# A fitted model's guesses for real and hypothetical materials (not simulated directly)

ZrYRh [P4/nmm] / ML-r²SCAN / imaginary part of the dielectric function at 633 nm: 18.7
Mg3Y3Ga8 [Immm] / ML-r²SCAN / imaginary part of the dielectric function at 633 nm: 29.5
DyYTi7Ge2S [Amm2] / ML-r²SCAN / imaginary part of the dielectric function at 633 nm: 20.3
Zr2Na2GeSnAs2 [P-4m2] / ML-r²SCAN / imaginary part of the dielectric function at 633 nm: 13.2
Y2ON [C2/c] / ML-r²SCAN / imaginary part of the dielectric function at 633 nm: 0.7
SrSn2As2 [R-3m] / ML-r2SCAN+rVV10 / imaginary part of the dielectric function at 633 nm: 14.1
Y6Ni3Te2As5Pd [I4/mmm] / ML-r²SCAN / imaginary part of the dielectric function at 633 nm: 11.4
Fe7Co [Cm] / ML-r²SCAN / imaginary part of the dielectric function at 633 nm: 19.4
Nb2RuCu [P4/mmm] / ML-r²SCAN / imaginary part of the dielectric function at 633 nm: 30.8
HfNbPd4 [I4/mmm] / ML-r²SCAN / imaginary part of the dielectric function at 633 nm: 13.4
MgScN [R3m] / ML-r2SCAN+rVV10 / imaginary part of the dielectric function at 633 nm: 6.7
Mg2RuIn2 [I4/mmm] / ML-r²SCAN / imaginary part of the dielectric function at 633 nm: 23.8
FeCrNiIr [Pmmm] / ML-r²SCAN / imaginary part of the dielectric function at 633 nm: 44.3
DyHoAl2Cu2 [Pnma] / ML-r²SCAN / imaginary part of the dielectric function at 633 nm: 15.6
Zr3TiCo3 [C2/m] / ML-r²SCAN / imaginary part of the dielectric function at 633 nm: 28.3
HfNbNi2Cu2Al2 [P-4m2] / ML-r²SCAN / imaginary part of the dielectric function at 633 nm: 14.9
La2Pd4SnGa3 [P-4m2] / ML-r²SCAN / imaginary part of the dielectric function at 633 nm: 13.1
NiBi2S6 [P-31m] / ML-r2SCAN+rVV10 / imaginary part of the dielectric function at 633 nm: 8.3
Ti5Cu7Sb3Te3Ir3 [P-4m2] / ML-r²SCAN / imaginary part of the dielectric function at 633 nm: 21.5
Pt8ZnB2 [C2/m] / ML-r²SCAN / imaginary part of the dielectric function at 633 nm: 20.4
Nd2Ni2Ba [P4/mbm] / ML-r²SCAN / imaginary part of the dielectric function at 633 nm: 21.3
Y6RuPd5 [Cmmm] / ML-r²SCAN / imaginary part of the dielectric function at 633 nm: 10.7
Ag3SbTe4 [I-42m] / ML-r2SCAN+rVV10 / imaginary part of the dielectric function at 633 nm: 5.8
Nb5Al5VGe [P4mm] / ML-r²SCAN / imaginary part of the dielectric function at 633 nm: 23.8
Cu3Ga7 [C2/m] / ML-r²SCAN / imaginary part of the dielectric function at 633 nm: 30.3
Mg2Hf3Zn2 [R3m] / ML-r²SCAN / imaginary part of the dielectric function at 633 nm: 27.6
V2Cu3La [P-6] / ML-r²SCAN / imaginary part of the dielectric function at 633 nm: 22.7
Mg2Au4ZnAl [R-3m] / ML-r²SCAN / imaginary part of the dielectric function at 633 nm: 26.6
MgCu4 [Immm] / ML-r²SCAN / imaginary part of the dielectric function at 633 nm: 4.9
LiFeIr2 [Fm-3m] / ML-r²SCAN / imaginary part of the dielectric function at 633 nm: 35.6
Zn2TiSn [P4/mmm] / ML-r²SCAN / imaginary part of the dielectric function at 633 nm: 22.0
Y2Pd3Cu2 [C2/m] / ML-r²SCAN / imaginary part of the dielectric function at 633 nm: 14.1